{"compound": "Cu2NiMgO6", "space_group": "C2/c", "method": "ML-r2SCAN+U", "elastic constant (C13) [GPa]": 88}
{"compound": "InNiV", "space_group": "P-62m", "method": "ML-r2SCAN", "elastic constant (C13) [GPa]": 92}
{"compound": "Cu2LaBaGe4", "space_group": "Amm2", "method": "ML-r2SCAN", "elastic constant (C13) [GPa]": 50}
{"compound": "In5MgGe2", "space_group": "P6_3/mmc", "method": "ML-r2SCAN", "elastic constant (C13) [GPa]": 36}
{"compound": "Sc4CoPt2Hg", "space_group": "R-3m", "method": "ML-r2SCAN", "elastic constant (C13) [GPa]": 80}
{"compound": "Dy2ScGe2", "space_group": "P4/mbm", "method": "ML-r2SCAN", "elastic constant (C13) [GPa]": 53}
{"compound": "La5Ni2Ag", "space_group": "I4/mcm", "method": "ML-r2SCAN", "elastic constant (C13) [GPa]": 35}
{"compound": "Y2Sr3TeC7", "space_group": "P6_3/mmc", "method": "ML-r2SCAN", "elastic constant (C13) [GPa]": 30}
{"compound": "Ca2CuAu2", "space_group": "C2/m", "method": "ML-r2SCAN", "elastic constant (C13) [GPa]": 43}
{"compound": "As3Te2", "space_group": "I4/mmm", "method": "ML-r2SCAN+rVV10", "elastic constant (C13) [GPa]": 23}
{"compound": "Sn2Ca5P6", "space_group": "Pbam", "method": "ML-r2SCAN+rVV10 and r2SCAN", "elastic constant (C13) [GPa]": 30}
{"compound": "InZnLi2", "space_group": "P6_3/mmc", "method": "ML-r2SCAN", "elastic constant (C13) [GPa]": 7}
{"compound": "Fe2Sc2MgBaO8", "space_group": "P-1", "method": "ML-r2SCAN", "elastic constant (C13) [GPa]": 76}
{"compound": "Ga4CuY5", "space_group": "P4/mmm", "method": "ML-r2SCAN", "elastic constant (C13) [GPa]": 57}
{"compound": "CdZnSn2Al4", "space_group": "I-4", "method": "ML-r2SCAN+rVV10", "elastic constant (C13) [GPa]": 45}
{"compound": "GaNiDy3S7", "space_group": "P6_3", "method": "ML-r2SCAN", "elastic constant (C13) [GPa]": 45}
{"compound": "CuAc4LiO8", "space_group": "Cmmm", "method": "ML-r2SCAN", "elastic constant (C13) [GPa]": 84}
{"compound": "Ru3Co3Mo2", "space_group": "Pm", "method": "ML-r2SCAN", "elastic constant (C13) [GPa]": 165}
{"compound": "La2Rh3AgSi4", "space_group": "P-4m2", "method": "ML-r2SCAN", "elastic constant (C13) [GPa]": 115}
{"compound": "IrRbBr3", "space_group": "Pnma", "method": "ML-r2SCAN+rVV10", "elastic constant (C13) [GPa]": 14}
{"compound": "Sr2ScSbP", "space_group": "P21/m", "method": "ML-r2SCAN+rVV10", "elastic constant (C13) [GPa]": 26}
{"compound": "ZnPtO3", "space_group": "Cmcm", "method": "ML-r2SCAN", "elastic constant (C13) [GPa]": 113}
{"compound": "Ir5Co6Ti", "space_group": "Cmmm", "method": "ML-r2SCAN", "elastic constant (C13) [GPa]": 190}
{"compound": "Sr4PbTe5", "space_group": "I4/m", "method": "ML-r2SCAN+rVV10", "elastic constant (C13) [GPa]": 14}
{"compound": "ZnPdSi2", "space_group": "Pmc21", "method": "ML-r2SCAN", "elastic constant (C13) [GPa]": 86}
{"compound": "Au7Pd5", "space_group": "C2/m", "method": "ML-r2SCAN", "elastic constant (C13) [GPa]": 137}
{"compound": "Bi6Sn2ScNd3Sb4", "space_group": "Cmmm", "method": "ML-r2SCAN+rVV10", "elastic constant (C13) [GPa]": 45}
{"compound": "Ni2Rh5SiB2", "space_group": "R3m", "method": "ML-r2SCAN", "elastic constant (C13) [GPa]": 178}
{"compound": "CuBa3Sb2O9", "space_group": "P-3m1", "method": "ML-r2SCAN", "elastic constant (C13) [GPa]": 76}
{"compound": "Ga2HgS4", "space_group": "I-4", "method": "ML-r2SCAN", "elastic constant (C13) [GPa]": 36}
{"compound": "CdPdGd4", "space_group": "I4mm", "method": "ML-r2SCAN", "elastic constant (C13) [GPa]": 41}
{"compound": "Sr2FeSe2O6Cl2", "space_group": "P2_1/c", "method": "ML-r2SCAN+U", "elastic constant (C13) [GPa]": 33}